Estimates, from a fitted model

For each compound: ML-estimated atomic volume [Å³]; ML-estimated Young's modulus [GPa]
As2I3Pb4 34 35.0
Ce0.2La0.8N 17.7 148
SmSi5H4Cl8 23 16.6
CaC8Se6F4 (P21/c) 19.5 14.7
Y6TeO12 13.5 205
NiAsH15S3O20 9.5 40.9
La2.7Ce0.3Ga4Cl 24 95
Sn5Ni6B2 14.4 152
Be2InBiO5 11.3 165
SrCu3Ru4O12 10.4 204
CoH8Tl0.02C5.98O4 9.7 20.5
ZnH8Ti2I2N4O2 14.0 34.6
NbSnPt2 17.0 111
HfBa4Cl4O4 23 68
Rb4Ru11O30 13.5 130
SnSi0.15Ge2.85Te4 29 42.7
C6PdBr2Cl4O4F8 17.9 11.2
Ba2In13Ru4 24 91
CsGd3Cl10 (P6_3mc) 27 33.5
Sr5Hg2N4 22 77
Sm6Cd3Si2O16 13.5 145
H2Dy2Ti3O10 10.9 174
Ag3SbS4 24 31.9
FeBH5Ta5Cl6N 15.3 61
NaAlS2 22 39.6
SrCdTe2O6 16.5 60
RbInBAs2HO9 13.3 77
Ba1.3Sr0.7ZnWO6 13.2 150
CaZn4Se5 (P3m1) 24 58
ZnSbS2I 26 36.5
Gd3Nb2Ni3 19.7 78
NaNi3 13.2 124